Rough figures, taken from calculations and perturbed at random

Calculations on Si on Hf's site next to Y on Hf's site in HfO2 (space group Pca21) with approximate HSE06 yield a binding energy (positive if they attract) (Si_Hf(-2) + Y_Hf(-1) → Si_Hf–Y_Hf(-3)) of -0.39 eV.
Calculations on the ($\mathrm{H_{i}}$ + $\mathrm{Be_{B}}$) complex in h-BN with approximate HSE06 yield a binding energy (positive if they attract) (between neutral defects) of 4.97 eV.
Calculations on the ($\mathrm{N_{O}}$ + $\mathrm{F_{O}}$) complex in theta-Al$_{2}$O$_{3}$ with approximate HSE06 yield a binding energy (positive if they attract) (F_O(-1) + N_O(-1) → F_O–N_O(-2)) of 0.28 eV.
With approximate HSE06, we obtain for the ($\mathrm{N_{C}}$ + $\mathrm{F_{C}}$) complex in 4H-CSi (space group #186) (remark: F_C–N_C(+4) may not be converged) a binding energy (positive if they attract) (F_C(+3) + N_C(+1) → F_C–N_C(+4)) of -1.45 eV.